# Output of a DFT surrogate for possibly hypothetical materials

ML-r2SCAN+rVV10 predicts that a (0001)-oriented Br2CGd2 surface (R-3m) has an E_surf of 0.11 J/m².